Machine-learning estimates, not calculations

With ML-predicted hybrid DFT (HSE06), we obtain for Si on N's site next to interstitial Be in beta-Si3N4 [P63/m] a binding energy (positive if they attract) (between neutral defects) of 2.19 eV. Calculations on interstitial germanium (Ge_i) diffusion in tetragonal ZrO2 (q = +4) with ML-DFT (r2SCAN) yield a migration barrier of 2.46 eV. With ML-estimated hybrid DFT (HSE06), we obtain for a magnesium–cadmium defect pair (Mg_Si–Cd_Si) in 4H-SiC a binding energy (positive if they attract) (Cd_Si(-1) + Mg_Si(-1) → Cd_Si–Mg_Si(-2)) of -0.07 eV. With ML-estimated hybrid DFT (HSE06), we obtain for a sulfur–magnesium defect pair (S_O–Mg_Sn) in cassiterite (SnO2) a binding energy (positive if they attract) (Mg_Sn(-2) + S_O(+2) → Mg_Sn–S_O(0)) of 2.48 eV. Calculations on Fe on Ga's site next to Nb on Ga's site in wurtzite GaN [P63mc] with ML-predicted hybrid DFT (HSE06) yield a binding energy (positive if they attract) (between neutral defects) of 0.69 eV. Calculations on a chromium–titanium defect pair (Cr_i–Ti_C) in cubic diamond (C) with ML-estimated hybrid DFT (HSE06) yield a binding energy (positive if they attract) (Ti_C(0) + Cr_i(+2) → Ti_C–Cr_i(+2)) of 1.41 eV. Calculations on a niobium–indium defect pair (Nb_Hf–In_Hf) in monoclinic HfO2 [P21/c] with ML-estimated hybrid DFT (HSE06) yield a binding energy (positive if they attract) (In_Hf(-1) + Nb_Hf(+1) → In_Hf–Nb_Hf(0)) of 0.34 eV. With ML-hybrid DFT (HSE06), we obtain for a zirconium–yttrium defect pair (Zr_Al–Y_Al) in corundum (Al2O3) (remark: shallow levels aren't counted) a transition level above valence band (+2/+1) of 0.13 eV. With surrogate hybrid DFT (HSE06), we obtain for a lithium–bismuth defect pair (Li_i–Bi_Si) in Si-I a binding energy (positive if they attract) (Fermi level at the valence band's top) of -0.36 eV. With ML-DFT (r2SCAN), we obtain for interstitial carbon (C_i) diffusion in wurtzite AlN (q = 0) a migration barrier of 2.07 eV. With ML-estimated hybrid DFT (HSE06), we obtain for an antimony–phosphorus defect pair (Sb_Ga–P_Ga) in zinc-blende GaAs [F-43m] (remark: shallow levels aren't counted) a transition level above valence band (+4/+2) of 0.12 eV. With estimated hybrid DFT (HSE06), we obtain for an arsenic–arsenic defect pair (As_Si–As_O) in alpha-quartz SiO2 [P3221] (remark: shallow levels aren't counted) a transition level above valence band (+1/0) of 2.42 eV. With estimated hybrid DFT (HSE06), we obtain for a strontium–nitrogen defect pair (Sr_Zn–N_O) in zincite (ZnO) a binding energy (positive if they attract) (between neutral defects) of 0.11 eV. Calculations on a silicon–lanthanum defect pair (Si_In–La_In) in zinc-blende InP [F-43m] with surrogate hybrid DFT (HSE06) yield a binding energy (positive if they attract) (La_In(0) + Si_In(+1) → La_In–Si_In(+1)) of 0.15 eV. With ML-hybrid DFT (HSE06), we obtain for a selenium–potassium defect pair (Se_O–K_In) in bixbyite In2O3 [Ia-3] (remark: shallow levels aren't counted) a transition level above valence band (0/-2) of 2.26 eV. Calculations on Cu on Mg's site next to N on O's site in MgO [Fm-3m] with ML-hybrid DFT (HSE06) (remark: shallow levels aren't counted) yield a transition level above valence band (+2/+1) of 0.77 eV. With estimated hybrid DFT (HSE06), we obtain for a strontium–sulfur defect pair (Sr_Si–S_O) in Si2N2O [Cmc21] (remark: shallow levels aren't counted) a transition level above valence band (0/-1) of 2.57 eV. With ML-estimated hybrid DFT (HSE06), we obtain for diffusion of oxygen-site carbon via oxygen vacancies in zircon-type HfSiO4 (q = +2) a migration barrier of 2.3 eV. Calculations on F migration by the vacancy mechanism in Mo [Im-3m] (bcc, on Mo's site, paired with a vacancy of Mo) with ML-predicted DFT (r2SCAN) yield a migration barrier of 1.19 eV. Calculations on Li on Ga's site next to Sr on Ga's site in β-Ga2O3 [C2/m] with ML-hybrid DFT (HSE06) (remark: shallow levels aren't counted) yield a transition level above valence band (-1/-2) of 2.37 eV. With surrogate hybrid DFT (HSE06), we obtain for As on O's site next to Mn on La's site in hexagonal La2O3 [P-3m1] a binding energy (positive if they attract) (between neutral defects) of 1.68 eV. Calculations on a fluorine–fluorine defect pair (F_i–F_i) in zinc-blende AlAs [F-43m] with surrogate hybrid DFT (HSE06) yield a binding energy (positive if they attract) (F_i(-1) + F_i(+1) → F_i–F_i(0)) of 1.12 eV. Calculations on diffusion of titanium-site potassium via titanium vacancies in hcp Ti with ML-DFT (r2SCAN) yield a migration barrier of 1.22 eV. Calculations on a fluorine–cadmium defect pair (F_i–Cd_In) in ZnGaInO4 [P2/m] (ordered mixed crystal) with surrogate hybrid DFT (HSE06) (remark: shallow levels aren't counted) yield a transition level above valence band (-1/-2) of 1.41 eV. With ML-estimated hybrid DFT (HSE06), we obtain for interstitial nickel (Ni_i) diffusion in bulk 2H-WSe2 (q = +2) a migration barrier of 1.12 eV. Calculations on an iodine–silver defect pair (I_O–Ag_Al) in rhombohedral AlLaO3 with ML-hybrid DFT (HSE06) (remark: shallow levels aren't counted) yield a transition level above valence band (+1/0) of 1.28 eV. Calculations on a vacancy–rhenium defect pair (Va_O–Re_Zr) in ordered Hf0.5Zr0.5O2 [Pc] (ordered mixed crystal) with ML-predicted hybrid DFT (HSE06) (remark: shallow levels aren't counted) yield a transition level above valence band (0/-1) of 4.33 eV.